Estimates for ideal, clean interfaces

We ran ML-predicted r²SCAN+rVV10 on Sb(0001) on SrMoO3(110) (cubic perovskite structure) (remark: this method has passed no lab check, and failed one on pairs that react) and found that its work of separation is 0.55 J/m². When the TiAl(110)/LaPt2(111) interface is calculated with ML-predicted r²SCAN+rVV10, the work of separation is 2.81 J/m². When the InTaO4(110)/K2S(110) interface is calculated with ML-predicted r²SCAN+rVV10, the work of separation is 1.29 J/m². We ran ML-predicted r²SCAN+rVV10 on Fm-3m ZrB12(110) on Pbcn V2C(110) and found that its work of separation is 6.72 J/m². We ran ML-predicted r²SCAN+rVV10 on the SiO2(101) [I-42d]/BeS(110) interface and found that its work of separation is 1.77 J/m². When the Rh2S3(100)/Cu2O(110) interface is calculated with ML-predicted r²SCAN+rVV10, the work of separation is 1.47 J/m². We ran ML-predicted r²SCAN+rVV10 on the InVO4(010)/KLaO2(0001) interface and found that its work of separation is 0.68 J/m². We ran ML-predicted r²SCAN+rVV10 on the K3OI(110)/Gd2Ti2O7(110) interface and found that its work of separation is 0.57 J/m². When a Sn(100) coating on Sr-terminated SrMoO3(001) is calculated with ML-predicted r²SCAN+rVV10 (remark: this method has passed no lab check, and failed one on pairs that react), the work of separation is 0.99 J/m². We ran ML-predicted r²SCAN+rVV10 on the cubic HfO2(111)/CuAlS2(101) interface and found that its work of separation is 1.4 J/m². We ran ML-predicted r²SCAN+rVV10 on Im-3m Nb(110) on Fm-3m Li2Te(111) (remark: this method failed a lab check: work of separation) and found that its work of separation is 0.88 J/m². We ran ML-predicted r²SCAN+rVV10 on P-3m1 Tm2O2S(0001) on I41/amd ScPO4(100) and found that its work of separation is 1.14 J/m².